Calculated results with some random noise added

Ga2O3 (C2/m), Cr migration by the interstitial mechanism, β-phase, charge +3, unpaired electrons: 3 | approximate r²SCAN (remark: In r2SCAN a form with the displaced host atom further from the guest, or the host further rearranged, lies up to 0.3 eV below the lowest compact form; By the program's test, r2SCAN's top is a crossing of two electronic states, and not a smooth saddle) | migration energy (Em) parallel to [0 0 1]: 1.71 eV
theta-Al2O3, V_Al–Si_Al | approximate HSE (remark: the host may rearrange around Si_Al–v_Al(0); the host may rearrange around Si_Al–v_Al(-1)) | (0/-) charge transition level above the VBM: 0.94 eV
zinc-blende SiC, O_C–B_Si | approximate HSE | complex binding energy for neutral pair from neutral constituents (positive means attraction): 3.57 eV
monoclinic HfO2, Cu_i–Sn_Hf | approximate HSE (remark: some electrons of Sn_Hf–Cu_i(-3) may be the host's own; the host may rearrange around Sn_Hf–Cu_i(-3)) | complex binding energy for EF at the CBM (positive means attraction): 0.21 eV
monoclinic ZrO2, F_i–Ge_Zr | approximate HSE (remark: Ge_Zr–F_i can rearrange into a lower defect) | (0/-) charge transition level below the CBM: 3.36 eV
ZB GaAs, Si_As–C_As | approximate HSE | complex binding energy for C_As (q = -1) + Si_As (q = -1) -> (C_As–Si_As) (q = -2) (positive means attraction): -0.34 eV
wurtzite GaN (P63mc), Mg on Ga's site next to Mg on Ga's site | approximate HSE | complex binding energy for Mg_Ga (q = -1) + Mg_Ga (q = 0) -> (Mg_Ga–Mg_Ga) (q = -1) (positive means attraction): 0.36 eV
α-quartz SiO2 (P3221), Mg on Si's site next to interstitial F | approximate HSE (remark: Mg_Si–F_i(+2) can rearrange into a lower defect; the host may rearrange around Mg_Si–F_i(+2); Mg_Si–F_i can rearrange into a lower defect; the host may rearrange around Mg_Si(+1); a lower state of Mg_Si(+1) may be missing; F_i(+1) can rearrange into a lower defect; F_i can rearrange into a lower defect) | complex binding energy for Mg_Si (q = +1) + F_i (q = +1) -> (Mg_Si–F_i) (q = +2) (positive means attraction): 0.51 eV